ML estimates for real and hypothetical materials (not simulated directly).

AlRu (Pm3̄m), (211) facet | ML-DFT (PBEsol) | work function 4.50 eV